Surrogate-model predictions for known or invented materials (not calculations):

crystal & space group & method & intrinsic resistivity at 300 K [μΩ·cm] \\
\hline
TaNb₄Ge₂Mo & Pca2₁, #29 & ML-DFT (r2SCAN) & 60 \\
Pt₅Sr₂Si₃ & Ibam, #72 & ML-DFT (r2SCAN) & 85 \\
PdSm₂P₂ & P6₃/mmc, #194 & ML-DFT (r2SCAN) & 58 \\
ZnMn₃Hf₁₀N₅ & P2/m, #10 & ML-PBEsol + SOC & 85 \\
Pt₃Cu₂GaSc₄Mg & P-3m1, #164 & ML-DFT-PBEsol & 45.2 \\
TcHfSb & I4/mmm, #139 & ML-DFT (r2SCAN) & 39.9 \\
Ti₆Si₂Rh & P-62m, #189 & ML-DFT-PBEsol & 58 \\
MnU₂Si₆ & Amm2, #38 & ML-DFT (r2SCAN) & 112 \\
Ga₃Mn & Pm-3m, #221 & ML-DFT-PBEsol & 24.6 \\
Co₇MgBaGe₄ & P1, #1 & ML-DFT (r2SCAN) & 87 \\
ZnTiGe₃ & Cmmm, #65 & ML-DFT (r2SCAN) & 41.2 \\
Ru₃Ga₁₃CdCa₄ & R-3, #148 & ML-DFT (r2SCAN) & 74 \\
PtBa₃O & Pm-3m, #221 & ML-PBEsol + SOC & 48 \\
Pb₂NbTi & P4/mmm, #123 & ML-DFT (r2SCAN) & 32.1 \\
AlIrV₆ & Pm-3, #200 & ML-DFT-PBEsol & 55 \\
Rh2SbTe & P-6m2 & ML-DFT (r2SCAN) & 24.8 \\
Sn₂RhMg & P2₁/c, #14 & ML-PBEsol + SOC & 44.4 \\
Ti₂Zr₄Si₅ & Ibam, #72 & ML-DFT (r2SCAN) & 75 \\
NiVB₃ & Pmma, #51 & ML-DFT (r2SCAN) & 22.7 \\
AuCuCa₄N₂ & Amm2, #38 & ML-DFT (r2SCAN) & 57 \\
VYSi & P6₃/mmc, #194 & ML-DFT (r2SCAN) & 74 \\
Ni₄MgSb & C2/c, #15 & ML-DFT (r2SCAN) & 24.3 \\
Ag₂Ca & Fd-3m, #227 & ML-PBEsol + SOC & 8.4 \\
NbSi₂TeS & Pmma, #51 & ML-DFT (r2SCAN) & 39.2 \\